Estimates, from a fitted model

This thesis concerns CeZrTaO6, which has an ML-estimated dielectric constant of 26.5.
Does anyone have the ML-estimated elastic constant C44 of CeBiO3 [#167] handy?
It's 70 GPa.
Furthermore, Nb2Ge0.17As0.83C exhibits an ML-estimated Hill shear modulus of 121 gigapascals.
It is well established that the ML-estimated mean atomic volume of CoSnH6 is 8.1 Å³.
Ir0.27Au0.73 exhibits an ML-estimated Debye temperature of 89 K.
If I recall correctly, Pd4Pt (#87) has an ML-estimated enthalpy of formation of 0.00 eV/atom.
Nd14Dy2B [#136] datasheet
ML-estimated volume per atom (typ.): 33.7 Å³
Hi all, just a reminder that the ML-estimated band gap of K2GaBSe4 is 2.8 eV.
In addition, the ML-estimated elastic constant c11 of lithium chlorate is 63 gigapascals.
ML-estimated thermal conductivity λ of KZnBi is 0.0183 W/(cm K) at RT.
Take the ML-estimated thermal conductivity of Ag9TlS5 to be 0.357 W/mK.
Properties of HfFe3Se5
ML-estimated band-gap energy: 0.61 electronvolts